Q: What does ML-HSE06 give for Cd2Sb3I (C2/c)?
A: The predicted band gap E_g is 1.4 eV.

Task: estimate the ML-r2SCAN result for the (110) surface of CsVB2O6 (Pmn21).
Answer: IP 6.3 eV